Surrogate-model predictions for known or invented materials (not first-principles results)

crystal; space group; system; method; result
cesium bismuth tungsten oxide CsBiW2O8; C2/c; -; ML-DFT (r2SCAN); hole effective mass m_h* 1.8 m_0
YGePPt2; Cm; (152) facet; ML-DFT (r2SCAN); surface energy σ 1.1 J m⁻²